NaBF4 in R-3m, no. 166 by ML-r²SCAN + SOC => CB spin splitting 0.0 meV
Ga15H12S4O in P-1, no. 2 by ML-r²SCAN + SOC => CB spin splitting 0.0 meV
H2CO3 in C2/m, no. 12 by ML-r²SCAN + SOC => CB spin splitting 0.0 meV
Si8C6O7 in P-31m, no. 162 by ML-r²SCAN + SOC => CB spin splitting 0.0 meV
Rb2TiTe3O12 in R-3m by ML-r²SCAN + SOC => CB spin splitting 0.0 meV
Rh4Zn4ScY3O16 in Imma, no. 74 by ML-r²SCAN + SOC => CB spin splitting 0.0 meV
BaBeSi2S6 in I4/mcm by ML-r²SCAN + SOC => CB spin splitting 0.0 meV
Sn4Co3MgCa2Ba6F32 in P1, no. 1 by ML-r²SCAN + SOC => CB spin splitting 0.5 meV